Rough figures, taken from calculations and perturbed at random

m-ZrO2, Ge-on-Zr substitution paired with an O monovacancy by approximate hybrid DFT (HSE06) → complex binding energy for Ge_Zr (q = -2) + V_O (q = +2) → (Ge_Zr-V_O) (q = 0) (positive = bound) 2.7 eV
SiC (P63mc), O migration by the interstitial mechanism, 4H, charge -2 by approximate DFT (r2SCAN) → migration barrier within the (0 0 1) plane 2.81 eV
wurtzite GaN, Mg-on-Ga substitution paired with a P-on-N substitution by approximate hybrid DFT (HSE06) (remark: Mg_Ga–P_N can rearrange into a lower defect) → complex binding energy for Mg_Ga (q = -1) + P_N (q = +1) → (Mg_Ga-P_N) (q = 0) (positive = bound) 0.66 eV
2H-AlN, Ti-on-Al substitution paired with a Zr-on-Al substitution by approximate hybrid DFT (HSE06) → complex binding energy for Ti_Al (q = -1) + Zr_Al (q = -1) → (Ti_Al-Zr_Al) (q = -2) (positive = bound) 0.41 eV
monoclinic HfO2 (P21/c), C on O's site next to Ti on Hf's site by approximate hybrid DFT (HSE06) → complex binding energy for neutral pair from neutral constituents (positive = bound) 1.74 eV
Ge-I, substitutional P paired with substitutional Si by approximate hybrid DFT (HSE06) → complex binding energy for Fermi energy at the conduction band edge (positive = bound) -0.2 eV
beta-Ga2O3 (C2/m, No. 12), S-on-O substitution paired with a Li interstitial defect by approximate hybrid DFT (HSE06) → complex binding energy for S_O (q = +2) + Li_i (q = +1) → (S_O-Li_i) (q = +3) (positive = bound) -0.79 eV
α-Al2O3, Ga-on-Al substitution paired with an O self-interstitial by approximate hybrid DFT (HSE06) → complex binding energy for Fermi energy at mid-gap (positive = bound) -0.3 eV